formula & symmetry & method & excess of the least direct gap over the band gap by DD-r2SCANH [eV] \\
\hline
AlSbSeZn & No. 160 & ML-DD-r2SCANH with spin-orbit coupling & 0.003 \\
GeLi2O4Zn & No. 7 & ML-DD-r2SCANH with spin-orbit coupling & 0.030 \\